Throughout this document, values are a machine-learned model's estimates of what the named functional would produce, not calculations or measurements. Some random noise has been added.

Surrogate HSE06 predicts the defect binding energy (pair and separate parts all uncharged, positive means bound) for the nearest-neighbour configuration of substitutional vanadium on the B site and the Pd-on-B substitution in cubic BN to be 1.38 eV.
As for RuAl(110) deposited over 1.0e15 S atoms per square centimetre on ZrO2(111) (baddeleyite structure) (remark: this method failed a lab check: a work of adhesion's change between two substrates), the work of separation with surrogate r2SCAN+rVV10 comes out at 0.4 J/m².
Note on a single Cu interstitial located at the Ge(001)/Er3Si5 boundary (remark: an idealized interface): segregation energy per dopant atom with surrogate r2SCAN is about -2.31 eV.
Our surrogate HSE06 estimate of the complex binding energy (sum of the two neutral formation energies minus that of the neutral pair) for a complex of the La-on-Ga substitution and the H_i defect at nearest-neighbour separation in zinc-blende GaP is 0.8 eV.
Applied to the Au interstitial trapped by a vacancy decorated with three Zn on adjacent substitutional sites in silicon, surrogate HSE06 gives the trapping energy (energy released when the neutral cluster binds one more neutral interstitial) as 3.97 eV.
Question: For Pd(111) deposited over 0.57 ML of O on Pt-ended delafossite-type PtCoO2(0001) (remark: not checked against measurements), what is the relaxed work of adhesion in surrogate r2SCAN? Answer: 2.7 J/m2.
Density functional theory with surrogate HSE06 puts the total vacancy-dopant binding energy for a single Sb3MgV defect in silicon (remark: all defects neutral) at about 6.86 eV.
The surrogate r2SCAN prediction for the segregation energy (minimum dopant energy over interface sites minus its energy within the semiconductor) of the C_Si substitutional defect at the interface of Si(001) with an overlayer of amorphous Al0.6Ti0.4O1.7 (remark: an idealized interface; a learned potential made the glass) is about -1.30 eV.
According to surrogate r2SCAN+rVV10, the relaxed work of separation (impurity left on the energetically preferred surface) for C-ended ζ-Fe2N-type W2C(110) covered first with 13.4 B atoms per square nanometre and then with Ru(0001) (remark: this method has passed no lab check, and failed one on pairs that react) equals 3.82 J/m2.
Applied to the dopant-decorated vacancy GaV in germanium after capturing interstitial Ti (remark: all defects neutral), surrogate HSE06 gives the interstitial trapping energy as 2.6 eV.
System: ZnS containing O on the S sublattice and an extra Ru atom between lattice sites as nearest neighbours; functional: surrogate HSE06; pair stabilization energy (energy saved by combining two neutral defects into a neutral complex): about 1.0 eV.
For the work of separation for In(101) on Al2O3(0001) (corundum structure) with 6.4 atoms/nm² of S trapped beneath the film (remark: this method failed a lab check: a work of adhesion's change between two substrates), the surrogate r2SCAN+rVV10 value is 1.2 J/m2.
[surrogate HSE06] The stepwise interstitial binding energy for an interstitial Mn atom bound to a vacancy with four Bi on neighbouring lattice sites in germanium (remark: all defects neutral) is 0.9 eV.
Question: For an interstitial Ni atom held at a vacancy decorated with three N on adjacent substitutional sites in germanium, what is the interstitial trapping energy (energy before capture minus energy after, neutral charge states throughout) in surrogate HSE06? Answer: 1.4 eV.
System: As substituting for Si in the interfacial region of Pt2Si/Si(110) (remark: an idealized interface); functional: surrogate r2SCAN; interface segregation energy (lowest-energy interface site minus semiconductor bulk site): -1.3 eV.
Surrogate HSE06 predicts the defect-pair binding energy for one Ge atom in place of a host Ca atom in the first coordination shell of the La-on-Ca substitution in fluorite CaF2 (remark: all defects neutral) to be about 1.50 eV.
For a layer of NiAl(110) on a substrate of ThO2(111) (fluorite structure) with 3.2 atoms of B per square nanometre sandwiched between them (remark: not checked against measurements), we find the surrogate r2SCAN relaxed work of adhesion to be 1.34 J/m².
The table lists the surrogate HSE06 neutral binding energy (referenced to the two isolated neutral defects, positive if pairing is favoured) for a single Zn vacancy in ZnS (F-43m) after capturing the Zn interstitial as 6.5 eV.
